Compound; Symmetry; Case; Functional; Defect formation energy [eV]
W₂AlC; P6₃/mmc; neutral vacant Al site, Al-rich; ML-r2SCAN; 1.33